Neural-network predictions for real and hypothetical materials (not calculations)

Calculations on an orthorhombic PbO(100)/orthorhombic Cu₂HgSiS₄(010) junction with ML-r2SCAN+rVV10 with HSE06 band edges yield an E_v(PbO) - E_v(Cu₂HgSiS₄) of 0.30 eV.
With ML-r2SCAN+rVV10, we obtain for cubic PbSe(111) covered by cubic BaS(100) (remark: this method failed a lab check) an interface separation energy of 0.47 J/m^2.
With ML-r2SCAN+rVV10 with HSE06 band edges, we obtain for Ir(001) on CaO(001) (rock salt structure) an electron Schottky barrier of 2.95 eV.
Calculations on a film of TaW on a-ZrO₂, interfacial oxygen 7 nm⁻² with ML-r2SCAN (remark: a learned potential made the glass; this method failed a lab check) yield an effective work function of the metal on the dielectric of 4.12 eV.
Calculations on AuMg₂Sr (#63) with ML-r2SCAN yield an electron-phonon resistivity at 300 K of 18.5 μΩ-cm.
With ML-r2SCAN with HSE06 band edges, we obtain for Si(001) contacted by LaH₂, with B segregated at the interface (remark: this method failed a lab check) an electron Schottky barrier of 0.20 eV.
Calculations on the (1 1 2) surface of Ga₉NbBaO₁₁ (#139) with ML-r2SCAN yield a surface energy γ of 0.72 J/m^2.
With ML-r2SCAN, we obtain for CuK₂RbCs₂Sb₂ (#166) a ΔH_f of -0.50 eV atom⁻¹.
Calculations on RuCu₂O₄ (#74) with ML-r2SCAN+U yield an elastic shear modulus of 48.3 GPa.
With ML-HSE06, we obtain for Ca₁₂SiB₆O₂₃ (#5) an estimated bandgap of 6.08 eV.
With ML-r2SCAN, we obtain for the (3 2 0) surface of SrCdSi₇SnP₁₂ (#33) (from the bulk band edges) an ionization potential (IP) of 5.46 eV.
Calculations on Ni₃CrZn₂Eu (#12) with ML-PBEsol yield an electron-phonon resistivity at 300 K of 55 μΩ-cm.
With ML-r2SCAN+rVV10, we obtain for In(101) deposited on LaB₆(111) (remark: this method failed a lab check) a work of interfacial separation per unit area of 0.94 J/m^2.
With ML-r2SCAN+U+rVV10, we obtain for Co(H₂SeO₃)₂Cl₂·2H₂O (#14) an effective mass of a hole (m*_h) of 14.0 m_0.
With ML-r2SCAN, we obtain for Ti₉Ta₃GeC₆ (#47) a plasma energy ħω_p of 2.82 eV.
With ML-r2SCAN+rVV10, we obtain for ScAgPbS₃ (#12) an estimated bandgap of 1.06 eV.